Approximate values from a learned model for real and hypothetical materials (not calculations):

compound, symmetry, case, method, remark, result
Cs1 Np1 O5 Rb2, Immm, "(1 1 4) surface plane, from the bulk band edges", ML-DFT-HSE06, -, valence band maximum below the vacuum level 4.82 eV
B1 Li21 Mg7 Nb7 O38 P1, P21/c, -, ML-DFT-r2SCAN, -, estimated E_gap 2.50 eV
Cu2Al2TeS3, C2, interstitial H, ML-r²SCAN with HSE06 band edges, further charges may be stable, (-1/0) acceptor level above the valence band 1.15 eV
Be1 Hf1 O3, P21/c, O self-interstitial (O_i), ML-r²SCAN with HSE06 band edges, further charges may be stable, (0/+1) donor level above the valence band 1.04 eV
amorphous Si75Er17Ta8 oxide, -, -, ML-DFT-r2SCAN, a learned potential made the glass, formation energy per atom -2.99 eV atom⁻¹
Zn2MnSn, Fm-3m, (111) surface, ML-DFT-r2SCAN, -, electron work function 4.37 eV
tilasite (CaMg(AsO4)F), -, C replacing As (CAs), ML-DFT-HSE06, further charges may be stable, (-1/0) acceptor level above the valence band 1.86 eV
a-(Al2O3)0.333(TiO2)0.458(ZrO2)0.153(Bi2O3)0.056, -, -, ML-r²SCAN+rVV10, a learned potential made the glass, E 131 GPa
Ag2 Ba4 Pt1, C2/m, (1 0 -1) surface plane, ML-r²SCAN+rVV10, -, surface energy 0.43 J/m^2
B8 Cl3 Sb4 Te1, P-3m1, -, ML-r²SCAN+rVV10, -, G 23.8 GPa
Hf3Si2 on Ga2AsP(110), -, -, ML-DFT-r2SCAN, -, γ_int 0.70 J/m^2
Ba2 N3 Ru1, Cmce, -, ML-DFT-HSE06, -, estimated E_gap 0.00 eV
Ag1 Al1 Ge1 Te3, C222, -, ML-DFT-HSE06, -, estimated E_gap 1.00 eV
AlGaAs (Al fraction 0.375)/InGaP (In fraction 0.375) heterostructure on GaAs(110), -, -, ML-HSE06 + SOC, this method failed a lab check, ΔEc (In0.375Ga0.625P relative to Al0.375Ga0.625As) -0.12 eV
Al1 Cd2 Ga1 In2 S8, I-4, -, ML-r²SCAN+rVV10, -, effective mass (holes) 1.82 m₀
Co1 La2 Zn3, Pmm2, -, ML-DFT-r2SCAN, -, estimated E_gap 0.00 eV
Al1 As2 Ga1 Sb2 Yb2, P21, -, ML-HSEsol, -, εs 17.4
Bi1 O3 Y1, P4mm, -, ML-DFT-HSE06, -, electronic part of the relative permittivity (εel) 4.61
Be1 Mn1 O4 Si1, Pnma, -, ML-r²SCAN+U and HSE06, -, electronic part of the relative permittivity (εel) 2.98
Ag1 Ge2 In1 Se4, I-4, -, ML-r²SCAN+rVV10, -, K0 41.4 GPa
Zn0.1875Cd0.8125Se/Zn0.375Mg0.625Te on InP(001), -, -, ML-HSE06 + SOC, this method failed a lab check, ΔEc (Zn0.375Mg0.625Te relative to Zn0.1875Cd0.8125Se) 1.38 eV
BaSr4Te5, I4/mmm, -, ML-r²SCAN+rVV10, -, effective mass (holes) 0.68 m₀
amorphous Ge31Sb4Te59Se6, -, -, ML-r²SCAN with HSE06's shift, a learned potential made the glass; this method failed a lab check, estimated Tauc optical gap 0.53 eV
Ag1 Ca7 Pt2 Ru1 Sn4, Amm2, -, ML-DFT-r2SCAN, -, estimated E_gap 0.00 eV